crystal & space group & case & theory & remark & result \\
\hline
Ag$_{2}$NiSn$_{11}$Sr & Fmm2, orthorhombic & - & ML-HSE06 & - & estimated band gap 0.0 eV \\
(20$\bar{1}$) ISe$_{8}$Si$_{2}$Tb$_{3}$ surface & C2/c, monoclinic & from the bulk band edges & ML-HSE06 & 4f levels left out & ionization energy 6.6 eV \\
BiZr/a-HfSiO$_{4}$ stack & - & - & ML-r2SCAN & a learned potential made the glass; this method failed a lab check & effective work function 4.2 eV \\
Er$_{2}$IrRu & Pbam, orthorhombic & - & ML-r2SCAN & - & plasma frequency 5.1 eV \\